According to ML-r2SCAN+rVV10, the (001) surface of KHg2Cl5 (space group P21/m) has an E_vac − E_VBM of 7.25 eV.
According to an ML model of a dielectric-dependent hybrid+SOC, PbTiO3/AgNbO3 on SrTiO3(001) (remark: this method failed a lab check) has a conduction band offset (second layer relative to the first layer) of -0.50 eV.
According to ML-r2SCAN+rVV10, a-Se0.7S0.3 (remark: a learned potential made the glass) has a density ρ of 3.56 g/cm³.
According to ML-r2SCAN meta-GGA, LiAlMo2O8 (lithium aluminum molybdenum oxide) (space group P-1, No. 2) has an isotopically pure average lattice thermal conductivity at 300 K (r2SCAN, BTE) of 1.61 W/(m K).
At the ML-HSE06 hybrid DFT level, Na2H4Te2O7 (space group P-1, No. 2) shows a predicted bandgap of 5.05 eV.
At the ML model of a dielectric-dependent hybrid+SOC level, β-Ga1.25Al0.75O3/β-Ga0.5Al1.5O3, pseudomorphic on β-Al0.5Ga1.5O3(001) (remark: this method failed a lab check) shows a conduction band offset (second layer relative to the first layer) of 0.66 eV.
According to ML-r2SCAN+U+rVV10, SbH10Rh2C2NO7 (space group P-1, No. 2) has an electron effective mass m* of 3.5 m₀.
According to ML-r2SCAN+D3, a-Ge22S14Sb14Te50 (remark: a learned potential made the glass) has a predicted bandgap without tail states of 1.10 eV.
According to ML-r2SCAN meta-GGA, Mg2V4BMo2 (space group Fm-3m, No. 225) has a shear modulus of 62 GPa.
According to ML-r2SCAN with HSE06 band edges, a LaSi2 contact to BAs(001) (remark: this method failed a lab check) has an n-SBH of 1.27 eV.
At the ML-r2SCAN meta-GGA level, crystalline TaTc in contact with a-HfSiO4 (remark: a learned potential made the glass) shows a W_sep (unrelaxed) of 2.12 J/m^2.
According to ML-r2SCAN+rVV10, the Ga2O3(0001) (R-3c)/RbErO2(0001) (R-3m) interface (remark: this method failed a lab check) has a work of interfacial separation of 0.85 J/m^2.
At the ML-r2SCAN+rVV10 with HSE06 band edges level, the Au(100) (Fm-3m)/CdSe(100) (F-43m) interface (remark: this method failed a lab check) shows an n-SBH of 0.36 eV.
At the ML-r2SCAN+U level, CoInF6 (cobalt indium fluoride) (space group R-3, No. 148) (remark: without LO-TO splitting) shows an ω_max(Γ) of 610 cm^-1.
At the ML-r2SCAN+rVV10 level, the ZnSnAs2(101) (I-42d)/SnO2(110) (P42/mnm) interface, lattice match 3 (remark: this method failed a lab check) shows a work of interfacial separation of 1.02 J/m^2.
According to ML-r2SCAN meta-GGA, the Nb-Cu-Ga compound Nb2CuGa3 (space group Amm2, No. 38) has a bulk modulus K of 165 GPa.
At the ML-HSE06 hybrid DFT level, ZnInGa2As3Te (space group Cmc21, No. 36) shows a predicted bandgap of 1.10 eV.
According to ML-r2SCAN+rVV10, Na3NbF8 (sodium niobium fluoride) (space group P1, No. 1) has a predicted bandgap of 4.89 eV.
According to ML-r2SCAN meta-GGA, the (100) surface of SmFeB4 (space group Pbam) has a surface energy σ of 2.61 J/m^2.
According to ML-r2SCAN+rVV10, ZrMo2O7 (zirconium molybdenum oxide) (space group P21, No. 4) has an ω_p of 1.44 eV.
According to ML-r2SCAN meta-GGA, neutral V_S in Li4SrSi2S2 (space group P-3m1, No. 164) (S-rich) has a ΔE_f of 5.20 eV.
At the ML-r2SCAN meta-GGA level, Nb5Ga2C3 (niobium gallium carbide) (space group R-3m, No. 166) shows a formation energy per atom of -0.64 eV atom⁻¹.
According to ML-r2SCAN+rVV10 and HSE06, MnBiAlSe4 (space group I-4) has a static k value of 14.2.
According to ML-r2SCAN meta-GGA, the Dy-Sn-Pd-Au compound DySnPd9Au (space group Fmmm, No. 69) has a bulk modulus K of 158 GPa.